{"compound": "amorphous Si71Bi29 oxide", "method": "ML-r²SCAN+rVV10", "remark": "a learned potential made the glass", "mass density [g/cm³]": 4.25}
{"compound": "amorphous Al66Si34 oxynitride with 56% N", "method": "ML-r²SCAN+rVV10", "remark": "a learned potential made the glass", "mass density [g/cm³]": 3.05}